Output of a DFT surrogate for known or invented materials (not calculations).

Calculations on Li5Nb4SnSb2F35 in Pnnm with ML-r2SCAN and r2SCAN+rVV10 yield an electronic permittivity of 2.39. With ML-DFT-r2SCAN, we obtain for crystalline Sc3AgC4 on amorphous Al2O3 with 2 O/nm² between them (remark: a learned potential made the glass; this method failed a lab check) an effective work function of 3.49 eV. Calculations on V2CrMoO6 in Pm-3m with ML-DFT-r2SCAN yield a plasma frequency of 1.73 eV. Calculations on N substituting for Se (NSe) in MgCd2ZnSe4 in I-4 with ML-r2SCAN+rVV10 with HSE06 band edges (remark: further charges may be stable) yield a transition level above valence band (0/-1) of 0.32 eV. Calculations on Sb (0001) on a BaMg2Sb2 (0001) substrate with ML-r2SCAN+rVV10 (remark: this method failed a lab check) yield a work of separation of 0.48 J/m². Calculations on KNaTe2S2 in I-42m with ML-r2SCAN+rVV10 yield a shear modulus of 10.3 GPa. Calculations on Na (110) on an Au (111) substrate with ML-r2SCAN+rVV10 (remark: this method failed a lab check) yield a work of separation of 1.61 J/m². Calculations on Ca4Cr2In2Si2O15 in Imm2 with ML-r2SCAN+U yield a hole mass of 7.9 m_e. Calculations on ZnGaCu11Os3(110) surface in Cm with ML-DFT-r2SCAN yield a work function of 4.59 eV. Calculations on a crystalline AgTc/HfO2 stack, with 7 O/nm² at the interface with ML-DFT-r2SCAN (remark: a learned potential made the glass) yield a unrelaxed work of separation of 2.50 J/m². With ML-DFT-r2SCAN, we obtain for Mn in dilute solid solution in Co in P4132 a heat of solution from its element of 0.11 eV. Calculations on Cd3In2S6 in R3 with ML-r2SCAN+rVV10 yield an estimated band gap of 1.61 eV. Calculations on a TaO2 (110)/SiO2 (001) (P41212) stack with ML-r2SCAN+rVV10 with HSE06 band edges (remark: this method failed a lab check) yield an electron barrier of 3.01 eV. Calculations on F-43m ZnSe(110) on P-3m1 CaMg2Sb2(0001), fit 2 with ML-r2SCAN+rVV10 with HSE06 band edges yield a valence offset (film less substrate) of -1.27 eV. Calculations on La2FeSi2(001) surface in C2/m with ML-DFT-r2SCAN yield a surface energy of 0.78 J/m2. With ML-r2SCAN+D4, we obtain for CaPtGa2O5 in Cmcm an energy of formation of -1.99 eV/atom. Calculations on Hf3ZrSn8O16 in Pc with ML-r2SCAN+U yield a hole mass of 1.36 m_e. Calculations on La6ZnSi in P-1 with ML-DFT-r2SCAN yield a plasma frequency of 2.11 eV. With ML-DFT-HSE06, we obtain for the (112) surface of CaPr2SnS5 in I4/mcm (from the bulk band edges) (remark: 4f levels left out) an ionization energy of 4.72 eV. With ML-DFT-r2SCAN, we obtain for CaSiN2 in P21/c a mean electron mass of 0.62 m_e. Calculations on Cs3BiTe3(100) surface in P213 with ML-r2SCAN+rVV10 yield an ionization energy of 3.97 eV. Calculations on amorphous Ta44Sb41Se15 with ML-r2SCAN+rVV10 (remark: a learned potential made the glass) yield a density of 9.98 g/cm³. With ML-r2SCAN+rVV10, we obtain for amorphous ZrO2-WO3-ZnO (32 mol% WO3 and 27 mol% ZnO, balance ZrO2) (remark: a learned potential made the glass) a Young's modulus of 78 GPa. Calculations on TiBe4(102) surface in I4/mmm with ML-DFT-r2SCAN yield a work function of 4.38 eV.